## K3CuF6 [Cmm2]
ML-r²SCAN results
hole mass: 37 m_e